Surrogate-model predictions for known or invented materials (not calculations)

We ran ML-r2SCAN+rVV10 on triclinic Si16H16Br3NO4 (space group P-1) and found that its effective mass of electrons is 3.3 m0.